ML estimates for possibly hypothetical materials:

When Ca2TiNbO6 (R-3) is calculated with ML-r²SCAN+rVV10, the shear modulus is 90 GPa.